Crystal; Method; Remark; Result
interface of Ca0.5Pb0.5TiO3 with CaZrO3 (substrate: LSAT(001)); an ML model of a dielectric-dependent hybrid + SOC; this method failed a lab check; ΔEc (CaZrO3 relative to Ca0.5Pb0.5TiO3) 2.12 eV
interface of BaTiO3 with LaAl0.5Y0.5O3 (substrate: SrTiO3(001)); an ML model of a dielectric-dependent hybrid + SOC; this method failed a lab check; ΔEc (LaAl0.5Y0.5O3 relative to BaTiO3) 3.23 eV
interface of LaLuO3 with BiScO3 (substrate: BaZr0.75Sn0.25O3(001)); an ML model of a dielectric-dependent hybrid + SOC; this method failed a lab check; ΔEc (BiScO3 relative to LaLuO3) -2.85 eV
interface of β-Al0.75In0.5Ga0.75O3 with β-AlGaO3 (substrate: β-Al0.5Ga1.5O3(−201)); an ML model of a dielectric-dependent hybrid + SOC; this method failed a lab check; ΔEc (β-AlGaO3 relative to β-Al0.75In0.5Ga0.75O3) 0.73 eV
La0.5Y0.5ScO3/Ba0.5Sr0.5Zr0.25Ti0.75O3 on BiScO3(001); an ML model of a dielectric-dependent hybrid + SOC; this method failed a lab check; ΔEc (Ba0.5Sr0.5Zr0.25Ti0.75O3 relative to La0.5Y0.5ScO3) -2.68 eV
β-Al0.75Ga1.25O3/β-Al0.25In0.25Ga1.5O3 on β-Al0.75Ga1.25O3(−201); an ML model of a dielectric-dependent hybrid + SOC; this method failed a lab check; ΔEc (β-Al0.25In0.25Ga1.5O3 relative to β-Al0.75Ga1.25O3) -0.54 eV
interface of β-(In0.125Ga0.875)2O3 with β-(Al0.375Ga0.625)2O3 (substrate: β-Al0.5Ga1.5O3(010)); an ML model of a dielectric-dependent hybrid + SOC; this method failed a lab check; ΔEc (β-Al0.75Ga1.25O3 relative to β-In0.25Ga1.75O3) 1.07 eV
interface of β-Al2O3 with β-Al0.25In0.25Ga1.5O3 (substrate: β-AlGaO3(001)); an ML model of a dielectric-dependent hybrid + SOC; this method failed a lab check; ΔEc (β-Al0.25In0.25Ga1.5O3 relative to β-Al2O3) -1.95 eV
interface of NaTa0.5Sb0.5O3 with LaAl0.75Sc0.25O3 (substrate: CaZrO3(001)); an ML model of a dielectric-dependent hybrid + SOC; this method failed a lab check; ΔEc (LaAl0.75Sc0.25O3 relative to NaTa0.5Sb0.5O3) 1.48 eV
interface of La0.5Bi0.5LuO3 with Ba0.5Pb0.5Hf0.5Ti0.5O3 (substrate: KTaO3(001)); an ML model of a dielectric-dependent hybrid + SOC; this method failed a lab check; ΔEc (Ba0.5Pb0.5Hf0.5Ti0.5O3 relative to La0.5Bi0.5LuO3) -0.80 eV
interface of NaTaO3 with BaTiO3 (substrate: La0.5Y0.5ScO3(001)); an ML model of a dielectric-dependent hybrid + SOC; this method failed a lab check; ΔEc (BaTiO3 relative to NaTaO3) -0.50 eV
interface of CaSnO3 with LaGa0.25Sc0.75O3 (substrate: NdGaO3(001)); an ML model of a dielectric-dependent hybrid + SOC; this method failed a lab check; ΔEc (LaGa0.25Sc0.75O3 relative to CaSnO3) 2.03 eV
La0.5Bi0.5LuO3/Na0.5Ag0.5TaO3 on La0.5Bi0.5LuO3(001); an ML model of a dielectric-dependent hybrid + SOC; this method failed a lab check; ΔEc (Na0.5Ag0.5TaO3 relative to La0.5Bi0.5LuO3) -0.86 eV
La0.5Y0.5Al0.5Sc0.5O3/KTaO3 on LSAT(001); an ML model of a dielectric-dependent hybrid + SOC; this method failed a lab check; ΔEc (KTaO3 relative to La0.5Y0.5Al0.5Sc0.5O3) -3.00 eV
interface of KTaO3 with SrSnO3 (substrate: NdScO3(001)); an ML model of a dielectric-dependent hybrid + SOC; this method failed a lab check; ΔEc (SrSnO3 relative to KTaO3) 0.20 eV
KNbO3/AgTaO3 on Ca0.5Pb0.5SnO3(001); an ML model of a dielectric-dependent hybrid + SOC; this method failed a lab check; ΔEc (AgTaO3 relative to KNbO3) 0.79 eV
interface of β-Al0.5In0.25Ga1.25O3 with β-Al1.25In0.5Ga0.25O3 (substrate: β-AlGaO3(010)); an ML model of a dielectric-dependent hybrid + SOC; this method failed a lab check; ΔEc (β-Al1.25In0.5Ga0.25O3 relative to β-Al0.5In0.25Ga1.25O3) 0.13 eV
interface of KTa0.5Nb0.5O3 with LaSc0.75Y0.25O3 (substrate: CaZr0.25Hf0.75O3(001)); an ML model of a dielectric-dependent hybrid + SOC; this method failed a lab check; ΔEc (LaSc0.75Y0.25O3 relative to KTa0.5Nb0.5O3) 3.10 eV
interface of AgTaO3 with Sr0.5Pb0.5Hf0.25Ti0.75O3 (substrate: KNbO3(001)); an ML model of a dielectric-dependent hybrid + SOC; this method failed a lab check; ΔEc (Sr0.5Pb0.5Hf0.25Ti0.75O3 relative to AgTaO3) -0.16 eV
interface of LaScO3 with PbZr0.25Sn0.75O3 (substrate: SrSn0.75Ti0.25O3(001)); an ML model of a dielectric-dependent hybrid + SOC; this method failed a lab check; ΔEc (PbZr0.25Sn0.75O3 relative to LaScO3) -2.12 eV
interface of SrZrO3 with Ba0.5Ca0.5SnO3 (substrate: Sr0.5Pb0.5HfO3(001)); an ML model of a dielectric-dependent hybrid + SOC; this method failed a lab check; ΔEc (Ba0.5Ca0.5SnO3 relative to SrZrO3) -2.35 eV
interface of AgNbO3 with YInO3 (substrate: SrTiO3(001)); an ML model of a dielectric-dependent hybrid + SOC; this method failed a lab check; ΔEc (YInO3 relative to AgNbO3) 2.05 eV
interface of Sr0.5Pb0.5SnO3 with Ba0.5Pb0.5TiO3 (substrate: NdGaO3(001)); an ML model of a dielectric-dependent hybrid + SOC; this method failed a lab check; ΔEc (Ba0.5Pb0.5TiO3 relative to Sr0.5Pb0.5SnO3) -0.62 eV
interface of K0.5Na0.5NbO3 with YSc0.5Lu0.5O3 (substrate: NdScO3(001)); an ML model of a dielectric-dependent hybrid + SOC; this method failed a lab check; ΔEc (YSc0.5Lu0.5O3 relative to K0.5Na0.5NbO3) 3.78 eV
Ba0.5Pb0.5TiO3/NaTa0.5Sb0.5O3 on SrTiO3(001); an ML model of a dielectric-dependent hybrid + SOC; this method failed a lab check; ΔEc (NaTa0.5Sb0.5O3 relative to Ba0.5Pb0.5TiO3) 1.13 eV
interface of Sr0.5Ca0.5TiO3 with PbSn0.25Ti0.75O3 (substrate: LSAT(001)); an ML model of a dielectric-dependent hybrid + SOC; this method failed a lab check; ΔEc (PbSn0.25Ti0.75O3 relative to Sr0.5Ca0.5TiO3) -0.20 eV
interface of β-(In0.25Ga0.75)2O3 with β-Al0.5In0.25Ga1.25O3 (substrate: β-Al0.75In0.25GaO3(010)); an ML model of a dielectric-dependent hybrid + SOC; this method failed a lab check; ΔEc (β-Al0.5In0.25Ga1.25O3 relative to β-In0.5Ga1.5O3) 0.72 eV
interface of AgNbO3 with AgTaO3 (substrate: GdScO3(001)); an ML model of a dielectric-dependent hybrid + SOC; this method failed a lab check; ΔEc (AgTaO3 relative to AgNbO3) 0.79 eV
KTaO3/Sr0.5Pb0.5SnO3 on Ba0.5Pb0.5SnO3(001); an ML model of a dielectric-dependent hybrid + SOC; this method failed a lab check; ΔEc (Sr0.5Pb0.5SnO3 relative to KTaO3) -0.04 eV
interface of Ba0.5Sr0.5TiO3 with LaGaO3 (substrate: SrSnO3(001)); an ML model of a dielectric-dependent hybrid + SOC; this method failed a lab check; ΔEc (LaGaO3 relative to Ba0.5Sr0.5TiO3) 1.85 eV
BaHf0.75Ti0.25O3/SrHf0.25Sn0.75O3 on K0.5Ag0.5TaO3(001); an ML model of a dielectric-dependent hybrid + SOC; this method failed a lab check; ΔEc (SrHf0.25Sn0.75O3 relative to BaHf0.75Ti0.25O3) 0.61 eV
LaScO3/Ba0.5Ca0.5ZrO3 on NdGaO3(001); an ML model of a dielectric-dependent hybrid + SOC; this method failed a lab check; ΔEc (Ba0.5Ca0.5ZrO3 relative to LaScO3) -1.25 eV